A fitted model's guesses for real and hypothetical materials.

| formula | space group | method | bulk modulus (K) [GPa] |
|---|---|---|---|
| Sr3ScP3 | P21/c | ML-r2SCAN+rVV10 | 45 |
| ZrCoRhPd | F-43m | ML-r2SCAN | 183 |